These calculated values have been blurred a little, so none is exact.

Property: complex binding energy (> 0 is attractive) for Sc_Si× + C_i•• + h⁺ ⇌ (Sc_Si-C_i)•••; system: a carbon–scandium defect pair (C_i–Sc_Si) in 4H-SiC (remark: Sc_Si–C_i(+3) can rearrange into a lower defect; Sc_Si–C_i(+3) may not be converged); approximate HSE06 value: 1.49 eV.
With approximate r²SCAN, the complex binding energy (> 0 is attractive) for Al_Hf′ + V_O•• ⇌ (Al_Hf-V_O)• for a vacancy–aluminum defect pair (V_O–Al_Hf) in o-HfO2 (#29) is about 1.60 eV.
The approximate HSE06 prediction for the complex binding energy (> 0 is attractive) for Ca_La′ + Sr_La′ ⇌ (Ca_La-Sr_La)′′ of a strontium–calcium defect pair (Sr_La–Ca_La) in rhombohedral perovskite AlLaO3 is -0.1 eV.
The entry for Zr on Ga's site next to a vacancy of O in β-Ga2O3 (C2/m) records the approximate HSE06 complex binding energy (> 0 is attractive) for Zr_Ga• + V_O× ⇌ (Zr_Ga-V_O)• as -0.8 eV.
The entry for Sb on Si's site next to Zn on Si's site in diamond cubic Si (Fd-3m) records the approximate HSE06 complex binding energy (> 0 is attractive) for EF at the CBM as about 0.72 eV.
For the complex binding energy (> 0 is attractive) for Sc_Si× + Si_C× ⇌ (Sc_Si-Si_C)× for a silicon–scandium defect pair (Si_C–Sc_Si) in 4H-SiC, the approximate HSE06 value is about 0.2 eV.
The value we adopt for the approximate r²SCAN complex binding energy (> 0 is attractive) for Mg_In× + F_i× ⇌ (Mg_In-F_i)× of a fluorine–magnesium defect pair (F_i–Mg_In) in bixbyite In2O3 (remark: Mg_In–F_i(0) can rearrange into a lower defect; Mg_In–F_i can rearrange into a lower defect; F_i can rearrange into a lower defect) is 1.11 eV.
Method: approximate HSE06; property: complex binding energy (> 0 is attractive) for C_N′ + V_N′ ⇌ (C_N-V_N)′′; structure: a vacancy–carbon defect pair (V_N–C_N) in sinoite (Si2N2O) (remark: C_N–v_N can rearrange into a lower defect; v_N can rearrange into a lower defect); value: about -0.71 eV.
We consider a tin–silicon defect pair (Sn_In–Si_Ga) in ZnGaInO4 (#10, ordered alloy phase), for which the approximate PBE0 complex binding energy (> 0 is attractive) for Si_Ga• + Sn_In• ⇌ (Si_Ga-Sn_In)•• is about -0.08 eV.
For a vacancy–vacancy defect pair (V_O–V_Hf) in ferroelectric orthorhombic HfO2 (remark: v_Hf(-4) may not be converged; v_Hf can rearrange into a lower defect), the approximate r²SCAN complex binding energy (> 0 is attractive) for V_Hf′′′′ + V_O• ⇌ (V_Hf-V_O)′′′ is 1.6 eV.
The entry for a silicon–magnesium defect pair (Si_In–Mg_In) in bixbyite In2O3 (#206) records the approximate HSE06 complex binding energy (> 0 is attractive) for Mg_In′ + Si_In• ⇌ (Mg_In-Si_In)× as 0.26 eV.
Checked the approximate r²SCAN complex binding energy (> 0 is attractive) for Mn_Ga• + Zn_Ga′ ⇌ (Mn_Ga-Zn_Ga)× for Mn on Ga's site next to Zn on Ga's site in wurtzite GaN (P63mc) and got about 0.6 eV.
